| Compound | Symmetry | Case | Functional | Remark | Result |
|---|---|---|---|---|---|
| (102)-oriented tetragonal TiAu2Si surface | P42/mmc, tetragonal | - | ML-DFT (r2SCAN) | - | surface formation energy 1.1 J m⁻² |
| Rh3B | Cmcm | - | ML-DFT (r2SCAN) | - | estimated bandgap energy 0.0 eV |
| orthorhombic CuB3Pd2 | Amm2, orthorhombic | - | ML-DFT (r2SCAN) | - | incompressibility 205 GPa |
| monoclinic Ag2In2Te3S | C2, monoclinic | N substitutional on Te, under the most favorable growth conditions for the defect | ML-r2SCAN+rVV10 with HSE06 band edges | further charges may be stable | E_form (EF at midgap) 3.3 eV |
| a-Sc0.9Si0.1O1.33N0.15/4H-SiC insulator-semiconductor interface | - | - | ML-r2SCAN with hybrid band edges | a learned potential made the glass; this method failed a lab check | conduction-band offset ΔEc (insulator minus the semiconductor) 0.7 eV |
| tetragonal CaSe4 | I4/mmm, tetragonal | - | ML-DFT (r2SCAN) | - | plasma frequency 6.1 eV |
| hexagonal Hf3Al3C5(0001)/tetragonal BaS3(001) interface, fit 3 | - | - | ML-r2SCAN+rVV10 | this method failed a lab check | interface separation energy 2.6 J m⁻² |
| Co3Be/a-HfO2 gate stack | - | - | ML-DFT (r2SCAN) | a learned potential made the glass; this method failed a lab check | effective workfunction Φ_eff 4.1 eV |